Estimates for ideal, clean interfaces

With ML-predicted r²SCAN+rVV10, we obtain for MgSe(100) on top of InS(100) an ideal work of separation of 0.53 J/m^2. Calculations on Ta₅Si₃(110) on top of LaPd₃(110) with ML-predicted r²SCAN+rVV10 yield an ideal work of separation of 3.69 J/m^2. Calculations on InOF(100) on top of CdF₂(110) with ML-predicted r²SCAN+rVV10 yield an ideal work of separation of 1.12 J/m^2. With ML-predicted r²SCAN+rVV10, we obtain for P6222 TaGe2(10-11) on P6222 NbSi2(0001) an ideal work of separation of 2.92 J/m^2. With ML-predicted r²SCAN+rVV10, we obtain for NiSi(011) covered by CuZn(110) (remark: this method has passed no lab check, and failed one on pairs that react) an ideal work of separation of 2.73 J/m^2. Calculations on Cu₃Ge(001) on top of Zr(101̄1) with ML-predicted r²SCAN+rVV10 yield an ideal work of separation of 3.28 J/m^2. Calculations on Pnma Ir3Si4(100) on Pm-3m YPd3(100) with ML-predicted r²SCAN+rVV10 yield an ideal work of separation of 4.03 J/m^2. Calculations on Fm-3m ScSe(100) on Pm-3m Cu3Au(111) with ML-predicted r²SCAN+rVV10 yield an ideal work of separation of 1.62 J/m^2. Calculations on P4/mmm NbRu(101) on F-43m GaP(110) with ML-predicted r²SCAN+rVV10 (remark: this method failed a lab check: work of separation) yield an ideal work of separation of 2.91 J/m^2. With ML-predicted r²SCAN+rVV10, we obtain for P4/mbm Mo3B2(110) on Fm-3m Ag(110) an ideal work of separation of 2.85 J/m^2. With ML-predicted r²SCAN+rVV10, we obtain for Ni₃Sn₄(100) on top of CoSn₂(100) an ideal work of separation of 1.95 J/m^2. Calculations on P63mc AlN(10-10) on Fm-3m Rb2O(100) with ML-predicted r²SCAN+rVV10 yield an ideal work of separation of 0.42 J/m^2.